Rough figures, taken from calculations and perturbed at random

approximate HSE06 run on o-hafnium(IV) oxide [Pca2₁], Al-Ta pair (AlHf–TaHf) finished: (+/0) donor level above the valence band = 0.94 eV